Rough figures, taken from calculations and perturbed at random.

According to approximate HSE06, the (-/2-) thermodynamic transition level below the conduction band edge for Mg on Si's site in beta-Si3N4 (P63/m) equals 4.50 eV.
The approximate HSE06 (2+/0) thermodynamic transition level below the conduction band edge for the N_{O}–Al_{Y} center in cubic Y₂O₃ (Ia3̄) is about 3.6 eV.
Estimated (2+/+) thermodynamic transition level below the conduction band edge for the V_{O}–V_{O} center in rock salt MgO (approximate HSE06): about 3.9 eV.
For the V_{La}–F_{O} center in rhombohedral LaAlO₃ (R3̄c), the (2+/+) thermodynamic transition level below the conduction band edge at the approximate HSE06 level of theory is about 5.48 eV.
The (2-/3-) thermodynamic transition level below the conduction band edge obtained with approximate HSE06 for the C_{N}–B_{N} center in h-BN (P6₃/mmc) (remark: B_N–C_N(-3) may not be converged) is about 0.01 eV.
